Machine-learning estimates for known or invented materials (not first-principles results).

When orthorhombic Ag2NiO2 (No. 53) (evaluated at temperature T = 300 K) is calculated with ML-r2SCAN+U, the four phonon percent of heat carrying phonons scattering is 18.
When rhombohedral Cu3TeS3Br (No. 160) (evaluated at temperature T = 300 K) is calculated with ML-r2SCAN, the four phonon percent of heat carrying phonons scattering is 22.